Surrogate-model predictions

Crystal; Theory; Remark; Result
K(110) in contact with Si-terminated Ti3SiC2(0001); ML-predicted r2SCAN+rVV10; this method has passed no lab check, and failed one on pairs that react; interface separation energy 1.24 J m-2
R-3m Bi2Te2Se(0001) on P-3m1 CaI2(0001); ML-predicted r2SCAN+rVV10; -; work of separation per unit area 0.21 J m-2
Ta(100) (Im-3m) on NiAs(10-10) (P63/mmc); ML-predicted r2SCAN+rVV10; -; work of separation per unit area 3.85 J m-2
P63mc InN(10-10) on P4/nmm BaHfN2(001); ML-predicted r2SCAN+rVV10; -; work of separation per unit area 1.05 J m-2
Lu(10-11) (P63/mmc) on Ta2C(0001) (P-3m1); ML-predicted r2SCAN+rVV10; -; work of separation per unit area 3.58 J m-2
P6/mmm LaZn5(11-21) on Pnma Fe3C(010); ML-predicted r2SCAN+rVV10; -; work of separation per unit area 3.27 J m-2
TaGe2(10-10) (P6222) on Zr5Te4(100) (I4/m); ML-predicted r2SCAN+rVV10; -; work of separation per unit area 1.31 J m-2
Ti5Se4(100) (I4/m) on Os(10-10) (P63/mmc); ML-predicted r2SCAN+rVV10; -; work of separation per unit area 2.73 J m-2